Output of a DFT surrogate for possibly hypothetical materials (not simulated directly).

ML-r²SCAN run on Bi₂WO₆ (P2/c) finished: total (electronic + ionic) dielectric constant = 52.9
ML-r²SCAN with HSE06 band edges run on PtSb on Si(111) (remark: this method failed a lab check) finished: n-type barrier height = 0.70 eV
ML-r²SCAN+rVV10 with HSE06 band edges run on tetragonal AlInAs₂ (100) [zincblende (110)] on a half-Heusler LiAlSi (110) substrate finished: VBO (AlInAs₂ relative to LiAlSi) = -0.74 eV
ML-r²SCAN+rVV10 run on CsRb₃Bi₄Se₈ (P4/mmm) finished: estimated band-gap energy = 0.80 eV
ML-r²SCAN+rVV10 with HSE06 band edges run on P63/mmc Ti(10-11) on F-43m TaRuSb(100) (remark: this method failed a lab check) finished: n-type barrier height = 0.46 eV
ML-r²SCAN+U run on Ac2CoHfO6 (P21/c) finished: CBM effective mass = 13.9 mₑ
ML-HSE run on In₂MoCl₆ (P2₁/c) finished: estimated band-gap energy = 0.98 eV
ML-r²SCAN with HSE06 band edges run on Ni₄B₃ on β-Ga₂O₃ (100) (remark: this method failed a lab check) finished: n-type barrier height = 0.32 eV
ML-r²SCAN run on Si₂₃.₄Ti₁₂.₁O₅₁.₆N₁₂.₉ glass (remark: a learned potential made the glass) finished: static relative permittivity = 8.7
ML-r²SCAN+D3 run on Te-As-Ge-Se glass (34 at.% As, 15 at.% Ge and 9 at.% Se, balance Te) (remark: a learned potential made the glass) finished: estimated E_gap (excl. tail states) = 1.11 eV
ML-r²SCAN+rVV10 run on Bi-doped Y₂O₃ glass (20 cation % Bi) (remark: a learned potential made the glass) finished: formation energy per atom = -3.32 eV/atom
ML-r²SCAN+rVV10 run on Rb₂Li₂TiS₄ (P4₂/mcm) finished: hole effective mass mh* = 1.39 mₑ